The following values are all machine-learning estimates of the named functional's results, rather than calculations or measurements. Some random noise has been added.

Here the neutral-interstitial binding energy for the C3V cluster in α-germanium with one boron atom in an interstitial position attached is given by ML-estimated HSE06 hybrid DFT as 4.0 eV.
Density functional theory with ML-estimated HSE06 hybrid DFT puts the pairing energy (neutral defects, > 0 is attractive) for the (Mo_{i}–Sc_{i}) defect complex in diamond cubic Si (Fd-3m) at 1.4 eV.
For interstitial carbon bound to the vacancy-centred P2V cluster in diamond cubic Si (Fd-3m) (remark: all defects neutral), the interstitial trapping energy at the ML-estimated HSE06 hybrid DFT level of theory is about 3.41 eV.
For a complex of an Al atom occupying a Ge lattice site and a H atom occupying a Si lattice site in zinc-blende Si0.5Ge0.5 (compositionally ordered alloy), the binding energy (positive if they attract) (between neutral defects) at the ML-estimated HSE06 hybrid DFT level of theory is 1.06 eV.
ML-estimated HSE06 hybrid DFT puts the total complex binding energy (summed formation energies of the neutral constituents minus that of the neutral cluster) for a cluster of two Be and one Al substituted next to a vacancy in Si-I at about 4.57 eV.
ML-estimated HSE06 hybrid DFT trapping energy (energy released when the neutral cluster binds one more neutral interstitial) for diamond cubic silicon (Fd-3m) containing the Ag_i defect attached to the dopant-decorated vacancy Sb3V: about 2.9 eV.
The total cluster binding energy obtained with ML-estimated HSE06 hybrid DFT for a vacant site bordered by three N in substitutional positions in diamond-cubic Ge (Fd-3m) (remark: all defects neutral) is 5.36 eV.
The entry for silicon (Si) containing the Cr_i defect attached to the vacancy-dopant cluster BV records the ML-estimated HSE06 hybrid DFT capture energy (drop in energy on adding one neutral interstitial to the neutral cluster) as about 3.91 eV.
The interstitial detachment energy (cost of moving the added interstitial far from the cluster, all species neutral) that ML-estimated HSE06 hybrid DFT assigns to an extra niobium atom between lattice sites added to a vacancy whose nearest neighbours include one Si in germanium is about 3.46 eV.
Method: ML-estimated HSE06 hybrid DFT; property: binding energy Eb (positive if bound) for neutral pair from neutral constituents; structure: the Ag(Ge)–Zn(i) pair in α-Ge; value: 2.23 eV.
